## Al₃Sc (111)–polar orthorhombic hafnia-type ZrO₂ (110) interface
ML-r2SCAN+rVV10 with HSE06 band edges results
ΦBn: 1.42 eV